Surrogate-model predictions

At the ML-predicted HSE06 level, Sn on the Al site beside Sb on the Al site in wurtzite AlN shows an energy gain upon Sb_Al(0) + Sn_Al(+1) → Sb_Al–Sn_Al(+1) of 0.21 eV.
According to ML-predicted HSE06, a nearest-neighbor pair of interstitial chromium and indium in place of one hafnium atom in m-HfO2 has an association energy for In_Hf(-1) + Cr_i(-1) → In_Hf–Cr_i(-2) of 0.07 eV.
According to estimated HSE06, Nb on the Mo site next to W replacing a Mo atom in 2H-MoS2 has a binding energy at E_F = the conduction band's bottom of -0.13 eV.
According to ML-HSE06, the first-neighbour pair formed by the N interstitial and Mn occupying one Ga site in β-Ga2O3 has a binding energy for Mn_Ga(0) + N_i(0) → Mn_Ga–N_i(0) of 0.61 eV.
According to ML-HSE06, Be on Ga's site next to interstitial As in zinc-blende GaAs has a fixed-charge binding energy for Be_Ga(-1) + As_i(-1) → Be_Ga–As_i(-2) of 0.14 eV.
At the estimated HSE06 level, N on C's site next to interstitial Na in cubic diamond (C) shows a binding energy (positive if they attract) (N_C(0) + Na_i(+1) → N_C–Na_i(+1)) of 0.83 eV.
At the estimated HSE06 level, substitutional Ti on the Mg site as a nearest neighbour of As at a site normally held by Mg in B1 MgO shows a binding energy (positive if they attract) (Fermi level at mid-gap) of -0.03 eV.
According to ML-HSE06, the Mg-on-Zr substitution and substitutional Al on the Hf site side by side in HfZrO4 [Pc] (an ordered alloy) has a binding energy (positive if they attract) (between neutral defects) of 1.33 eV.
According to estimated HSE06, substitutional boron on the zirconium sublattice paired with an O_i interstitial in monoclinic ZrO2 [P21/c] has a binding energy (positive if they attract) (B_Zr(0) + O_i(+2) → B_Zr–O_i(+2)) of 1.43 eV.
According to surrogate HSE06, Zr on Si's site next to interstitial vanadium (V, which isn't a vacancy) in α-quartz SiO2 [P3221] has an association energy ((Zr_{Si}-vanadium_{i}) (q = -1) formed from Zr_{Si} (q = 0) + vanadium_{i} (q = -1), isolated defects minus complex) of 1.11 eV.
At the ML-predicted HSE06 level, Cr at an interstitial site next to an empty Si lattice site in Si-I shows a binding energy for all-neutral constituents of 2.87 eV.
According to ML-estimated HSE06, a complex of substitutional silicon on the germanium sublattice and a Be_i interstitial in diamond-cubic Ge [Fd-3m] has a reaction energy gain for Si_Ge(0) + Be_i(0) → Si_Ge–Be_i(0) of 0.26 eV.
At the surrogate HSE06 level, the Cu interstitial as a nearest neighbour of Ti on the Si sublattice in 4H-SiC [P63mc] shows a complex binding energy with E_F at the conduction band's bottom of 0.76 eV.
At the estimated HSE06 level, the Ga_Al-Ni_i complex in α-Al2O3 shows an energy gain upon Ga_Al(-2) + Ni_i(0) → Ga_Al–Ni_i(-2) of 1.02 eV.
At the surrogate HSE06 level, the nearest-neighbour pair of the Mg_Zn substitutional defect and a single Be atom replacing In in InGaZnO4 [P2/m] (an ordered alloy) shows a binding energy (positive if they attract) (Be_In(-1) + Mg_Zn(0) → Be_In–Mg_Zn(-1)) of 0.09 eV.
According to surrogate HSE06, the Fe_W-Sr_W pair in 2H-WSe2 has a binding energy with the Fermi level at the valence band's top of 0.58 eV.
At the ML-HSE06 level, a nearest-neighbor pair of P on the N site and Cu at a Ga site in wurtzite GaN shows a binding energy at E_F = the valence band's top of 2.59 eV.